Surrogate-model predictions

At the surrogate r2SCAN+rVV10 level, cubic LaPt<sub>2</sub>(111) deposited on rhombohedral Sb<sub>2</sub>Te<sub>3</sub>(0001) (remark: this method failed a lab check: work of separation) shows a work of separation of 1.55 J/m². At the surrogate r2SCAN+rVV10 level, cubic AlAs(100) deposited on tetragonal AgLaOS(102) shows a work of separation of 1.48 J/m². According to surrogate r2SCAN+rVV10, cubic YbHg(100) deposited on marcasite-type NiSb<sub>2</sub>(101) has a work of separation of 2.19 J/m². At the surrogate r2SCAN+rVV10 level, tetragonal CoPt(101) deposited on orthorhombic Rb<sub>2</sub>S<sub>5</sub>(001) (remark: this method failed a lab check: work of separation) shows a work of separation of 1.68 J/m². According to surrogate r2SCAN+rVV10, P-62m TaN(11-20) on I41/amd ZrSiO4(110) (remark: this method failed a lab check: work of separation) has a work of separation of 1.18 J/m². At the surrogate r2SCAN+rVV10 level, cubic ZnS(110) deposited on tetragonal WO<sub>3</sub>(001) shows a work of separation of 0.28 J/m². According to surrogate r2SCAN+rVV10, Fm-3m Yb(111) on P4132 Ta3Al2C(110) has a work of separation of 2.3 J/m². At the surrogate r2SCAN+rVV10 level, P63/mmc PtSb(10-10) on Ia-3 La2O3(110) (remark: this method failed a lab check: work of separation) shows a work of separation of 1.08 J/m². At the surrogate r2SCAN+rVV10 level, Pnma TiSi(210) on I41/a HfGeO4(001) (remark: this method failed a lab check: work of separation) shows a work of separation of 1.41 J/m². According to surrogate r2SCAN+rVV10, rhombohedral RbYS<sub>2</sub>(11-20) deposited on tetragonal Ca<sub>4</sub>As<sub>2</sub>O(101) has a work of separation of 0.79 J/m². At the surrogate r2SCAN+rVV10 level, R-3m PtCoO2(0001) on Pbcn Rh2O3(001) (remark: this method failed a lab check: work of separation) shows a work of separation of 4.1 J/m². According to surrogate r2SCAN+rVV10, α-Ti<sub>2</sub>Se(010) deposited on cubic SrMg(100) has a work of separation of 1.76 J/m². At the surrogate r2SCAN+rVV10 level, Al3Sc(111) on Al-ended Ti3AlC2(0001) (312 MAX structure) (remark: this method has passed no lab check, and failed one on pairs that react) shows a work of separation of 2.39 J/m². At the surrogate r2SCAN+rVV10 level, P63/mmc Be(0001) on F-43m VFeSb(110) (remark: this method failed a lab check: work of separation) shows a work of separation of 3.03 J/m². According to surrogate r2SCAN+rVV10, tetragonal Zr<sub>2</sub>Ni(110) deposited on cubic PbTe(110) (remark: this method failed a lab check: work of separation) has a work of separation of 2.07 J/m². At the surrogate r2SCAN+rVV10 level, Pm-3m TiRu(110) on Pm-3m BaSnO3(110) (remark: this method failed a lab check: work of separation) shows a work of separation of 3.2 J/m².